Surrogate-model predictions

Compound & Functional & Remark & Work of separation [J/m²] \\
\hline
B$_{13}$C$_2$(0001) (R$\bar{3}$m)/Sc$_2$C(0001) (P$\bar{3}$m1) stack & ML-r²SCAN+rVV10 & - & 4.22 \\
SrRuO$_3$(010) (Pnma)/ZrGe(110) (Pnma) stack & ML-r²SCAN+rVV10 & - & 3.15 \\
Fm-3m Pt(111) on Im-3m K(100) & ML-r²SCAN+rVV10 & - & 1.81 \\
LaPb$_3$(110) (Pm$\bar{3}$m)/Sc$_2$O$_3$(110) (Ia$\bar{3}$) stack & ML-r²SCAN+rVV10 & this method failed a lab check: work of separation & 1.35 \\
PtSb(10$\bar{1}$0) (P6$_3$/mmc)/PrMg$_2$(111) (Fd$\bar{3}$m) stack & ML-r²SCAN+rVV10 & - & 2.4 \\
PtAl(100) (P2$_1$3)/WSi$_2$(001) (I4/mmm) stack & ML-r²SCAN+rVV10 & - & 2.88 \\
NbB$_2$(11$\bar{2}$0) (P6/mmm)/Hf$_3$Te$_2$(001) (I4/mmm) stack & ML-r²SCAN+rVV10 & - & 0.76 \\
Pm-3m HfRu(100) on P63mc PbI2(0001) [4H polytype] & ML-r²SCAN+rVV10 & this method failed a lab check: work of separation & 1.22 \\
Ni$_3$B(010) (Pnma)/Ni(100) (Fm$\bar{3}$m) stack & ML-r²SCAN+rVV10 & - & 4.42 \\
IrSi(101) (Pnma)/Pt(111) (Fm$\bar{3}$m) stack & ML-r²SCAN+rVV10 & - & 4.08 \\
Fd-3m LaNi2(110) on Pm-3m FeCo(110) & ML-r²SCAN+rVV10 & - & 3.41 \\
Ti(0001)/ilmenite-structured MgTiO$_3$(10$\bar{1}$4) interface & ML-r²SCAN+rVV10 & this method failed a lab check: a work of adhesion's change between two substrates & 2.43 \\
MgAu(110) (Pm$\bar{3}$m)/Cu$_2$CdGeSe$_4$(001) (I$\bar{4}$2m) stack & ML-r²SCAN+rVV10 & this method failed a lab check: work of separation & 0.88 \\
ZrN(100) (Fm$\bar{3}$m)/Co$_2$Si(100) (Pnma) stack & ML-r²SCAN+rVV10 & - & 4.14 \\
Mg(10$\bar{1}$0) (P6$_3$/mmc)/HfW$_2$(110) (Fd$\bar{3}$m) stack & ML-r²SCAN+rVV10 & - & 2.94 \\
VFeSb(110) (F$\bar{4}$3m)/Bi$_2$MgO$_6$(110) (P4$_2$/mnm) stack & ML-r²SCAN+rVV10 & - & 4.8 \\